According to an ML model of a dielectric-dependent hybrid+SOC, the interface of NaTaxNb1−xO3 (x = 0.25) with NaTaxSb1−xO3 (x = 0.25), (001) orientation, at the in-plane lattice constant of SrTiO3 (remark: this method failed a lab check) has a conduction-band offset (second layer minus the first layer) of 0.21 eV. According to ML-HSEsol, KThAgAs2 (P-3m1) has an ε_s of 17.4. According to ML-r²SCAN+rVV10, non-crystalline Sr27Te68Se5 (at.%) (remark: a learned potential made the glass) has a formation energy per atom of -0.65 eV atom⁻¹. At the ML-r²SCAN+rVV10 level, Ca5Cu3Te4Mo3 (P2, #3) shows a formation enthalpy of -0.71 eV atom⁻¹. At the ML-DFT-r2SCAN level, SmSbO4 (P21/c, #14) shows an electron band mass of 0.49 m_0. At the ML-DFT-r2SCAN level, (Ta,V)O_x-inserted amorphous SiO2/HfO2 (inserted cations: 75% Ta, 25% V) (remark: a learned potential made the glass; this method failed a lab check; the HfO2 is largely crystalline) shows a Vth change of -0.285 V. At the ML-DFT-r2SCAN level, TiTaSi (Fmmm, #69) shows a predicted VBM–CBM gap of 0.00 eV. According to ML-DFT-r2SCAN, a LaCu2 contact on germanium (001) has an interfacial energy γ of -1.07 J m-2. According to ML-DFT-r2SCAN, Ag4Te3S8 (R-3m, #166) has a plasma frequency of 1.18 eV. According to ML-r²SCAN+rVV10, Be7Zn8ScOF31 (Cmm2, #35) has a bulk modulus B of 103 GPa. At the ML-r²SCAN on a learned potential's paths level, magnesium vacancy hopping in SrMg2 (P63/mmc, #194) (path: the easiest) shows an activation barrier for hopping of 0.56 eV. At the ML-r²SCAN+rVV10 level, W2MoSe3S3 (Cmc21, #36) shows a modulus of rigidity of 37.1 GPa. At the ML-DFT-r2SCAN level, Ag2Bi2Se3Cl2 (P-1, #2) shows a predicted VBM–CBM gap of 1.34 eV. At the ML-DFT-HSE06 level, TlGa25SbAs25 (P1, #1) shows a predicted VBM–CBM gap of 1.03 eV. According to ML-DFT-r2SCAN, a dilute Ir solute in Sn (I41/amd, #141) has a solution energy referenced to the solute's elemental chemical potential of 0.24 eV. According to ML-r²SCAN+U and HSE06, AgAlTi2O6 (Pnma, #62) has an ε_s of 24.1. At the ML-DFT-r2SCAN level, the (010) surface of PbTiO4 (Cmm2) (from the bulk band edges) shows an E_vac − E_VBM of 7.53 eV. According to ML-r²SCAN+U, MnIn(BO3)2 (P-1, #2) (remark: without LO-TO splitting) has a highest phonon wavenumber at q = 0 (without LO–TO splitting) of 1282 cm⁻¹. According to ML-DFT-r2SCAN, Mg3SrO (211) (Pm-3m, #221) has a surface energy of 0.63 J m-2. At the ML-r²SCAN+rVV10 level, Ba2PF7 (P21/c) shows a formation enthalpy of -3.57 eV atom⁻¹. According to ML-r²SCAN with HSE06 band edges, a missing tellurium atom in FrLi2Al6Sb3Te6 (P-4m2, #115) (remark: further charges may be stable) has a transition level ε(0/-) measured from the VBM of 1.31 eV. According to ML-DFT-HSE06, Y5Mg21In3Ni (R-3m) has a predicted VBM–CBM gap of 0.00 eV. According to ML-DFT-r2SCAN, BaGeF4 (P4/mmm, #123) has a modulus of rigidity of 22.3 GPa. According to ML-DFT-HSE06, K3AgH6 (Cm, #8) has a predicted VBM–CBM gap of 2.95 eV. According to ML-r²SCAN+rVV10, YAgS2 (P3m1, #156) (at 300 K) has an isotope-pure lattice thermal conductivity (LTC) of 1.23 W/(m K). At the ML-DFT-r2SCAN level, the (101) surface of ZnSc4Hf(AsO4)6 (Imm2) shows an E_vac − E_VBM of 7.42 eV. At the ML-HSE06+SOC level, the interface of ZnS1−xSex (x = 0.5625) with InxGa1−xP (x = 0.5625), (110) orientation, at the in-plane lattice constant of GaAs (remark: this method failed a lab check) shows a valence-band offset (first layer minus the second layer) of -0.67 eV. At the ML-DFT-r2SCAN level, Ca2Co2Ga (Cmce, #64) shows a modulus of rigidity of 29.6 GPa. According to ML-r²SCAN with HSE06 band edges, a pentatungsten trisilicide contact on silicon (001), with P segregated at the interface (remark: this method failed a lab check) has an E_c − E_F at the interface of 0.49 eV. According to ML-HSE06+SOC, the interface of GaP1−xSbx (x = 0.8125) with In0.875Al0.125As0.875Sb0.125, (001) orientation, at the in-plane lattice constant of GaSb (remark: this method failed a lab check) has a valence-band offset (first layer minus the second layer) of 0.45 eV. According to ML-r²SCAN+rVV10, R-3m GeSb2Te4(0001) on P-3m1 Ge2Sb2Te5(0001) (remark: this method failed a lab check) has a work of separation of 0.34 J m-2. At the ML-DFT-r2SCAN level, Sc4Cu2Ga5 (P2/m, #10) shows a plasma frequency of 4.16 eV.